Compound & Method & Remark & Valence offset (film less substrate) [eV] \\
\hline
BaSnF₆(101̄0)/La₂Zr₂O₇(110) heterostructure & ML-r²SCAN+rVV10 with HSE06 band edges & - & -3.8 \\
P-3m1 Ho2O2Se(0001) on Fm-3m Rb2TeCl6(100) & ML-r²SCAN+rVV10 with HSE06 band edges & 4f levels left out & 1.9 \\
NaCl(110)/ScPO₄(100) heterostructure & ML-r²SCAN+rVV10 with HSE06 band edges & - & 0.5 \\
BeF₂(101̄1)/Bi₂Sn₂O₇(110) heterostructure & ML-r²SCAN+rVV10 with HSE06 band edges & - & -4.1 \\
BaWO₄(001)/InI(111) heterostructure & ML-r²SCAN+rVV10 with HSE06 band edges & - & -3.6 \\
MgBr₂(0001)/trigonal Si₃N₄(101̄0) heterostructure, coincidence cell 2 & ML-r²SCAN+rVV10 with HSE06 band edges & - & -1.8 \\
MgPSe₃(0001)/ScPtSb(110) heterostructure, coincidence cell 2 & ML-r²SCAN+rVV10 with HSE06 band edges & - & -2.3 \\
KBr(110)/Gd₃GaO₆(110) heterostructure & ML-r²SCAN+rVV10 with HSE06 band edges & 4f levels left out & -0.4 \\